TiGe2(111) contact on Ba2CaWO6(101)
functional: ML-r2SCAN+rVV10 with HSE06 band edges
remark: this method failed a lab check
Φ_Bn: 1.5 eV